At the ML-r2SCAN level, Y5AgSe4 [C2/m] (remark: probably metallic, and in good metals electrons carry most of the heat) shows a glass limit of κ_lat of 0.647 W/mK.

At the ML-r2SCAN+U level, ZnFe2(SbO4)2(OH)2 [P21/c] shows a glass limit of κ_lat of 1.47 W/mK.

According to ML-r2SCAN, Cd2DyTaO6 [P21/c] has a glass limit of κ_lat of 1.16 W/mK.

According to ML-r2SCAN, Ca6Zn2CrAg2Rh [P42/mmc] (remark: probably metallic, and in good metals electrons carry most of the heat) has a glass limit of κ_lat of 0.571 W/mK.

At the ML-r2SCAN level, Mn3Al9Si [P63/mmc] (remark: probably metallic, and in good metals electrons carry most of the heat) shows a glass limit of κ_lat of 1.58 W/mK.

According to ML-r2SCAN, Ca2Sc3Zn4Ru2Au18 [P4/mmm] (remark: probably metallic, and in good metals electrons carry most of the heat) has a glass limit of κ_lat of 0.547 W/mK.

At the ML-r2SCAN level, Sr2Li6HfZn3Cu4Ag2 [P-1] (remark: probably metallic, and in good metals electrons carry most of the heat) shows a glass limit of κ_lat of 0.611 W/mK.

At the ML-r2SCAN level, Ta3V7ReGe6B2 [P4/mbm] (remark: probably metallic, and in good metals electrons carry most of the heat) shows a glass limit of κ_lat of 1.30 W/mK.

According to ML-r2SCAN, Tb2Cu(WO4)2(OH)4 [P21/c] has a glass limit of κ_lat of 1.08 W/mK.

At the ML-r2SCAN level, LaCoGe3 [I4mm] (remark: probably metallic, and in good metals electrons carry most of the heat) shows a glass limit of κ_lat of 0.84 W/mK.

According to ML-r2SCAN, CaCu6Ge3Si [P4/m] (remark: probably metallic, and in good metals electrons carry most of the heat) has a glass limit of κ_lat of 0.89 W/mK.

According to ML-r2SCAN, AgSnTeO6 [C2/c] has a glass limit of κ_lat of 1.00 W/mK.

According to ML-r2SCAN, Ca3Ru4Si2 [C2/m] (remark: probably metallic, and in good metals electrons carry most of the heat) has a glass limit of κ_lat of 0.764 W/mK.

According to ML-r2SCAN+rVV10, Sr2ZnBiSb [Cmc21] has a glass limit of κ_lat of 0.391 W/mK.

According to ML-r2SCAN, Ba12Ca4Ta2Rh3O27 [P-1] has a glass limit of κ_lat of 0.95 W/mK.

At the ML-r2SCAN level, MgSb [P42/mnm] shows a glass limit of κ_lat of 0.419 W/mK.

At the ML-r2SCAN level, Ta6Mo5Ir [Immm] (remark: probably metallic, and in good metals electrons carry most of the heat) shows a glass limit of κ_lat of 0.91 W/mK.

At the ML-r2SCAN level, SrAuIn2Ge [I4mm] (remark: probably metallic, and in good metals electrons carry most of the heat) shows a glass limit of κ_lat of 0.475 W/mK.

According to ML-r2SCAN, BaTeCoP2 [I-4m2] (remark: probably metallic, and in good metals electrons carry most of the heat) has a glass limit of κ_lat of 0.587 W/mK.

At the ML-r2SCAN level, Sc3Co14P8 [P-6m2] (remark: probably metallic, and in good metals electrons carry most of the heat) shows a glass limit of κ_lat of 1.67 W/mK.

According to ML-r2SCAN, BaLaAl2In2 [P-3m1] (remark: probably metallic, and in good metals electrons carry most of the heat) has a glass limit of κ_lat of 0.527 W/mK.

At the ML-r2SCAN level, NbMg2 [P63/mmc] (remark: probably metallic, and in good metals electrons carry most of the heat) shows a glass limit of κ_lat of 1.01 W/mK.

At the ML-r2SCAN level, Pd5Te2 [C2/c] (remark: probably metallic, and in good metals electrons carry most of the heat) shows a glass limit of κ_lat of 0.546 W/mK.

According to ML-r2SCAN+rVV10, Ba2GdScTe5 [Cmc21] has a glass limit of κ_lat of 0.349 W/mK.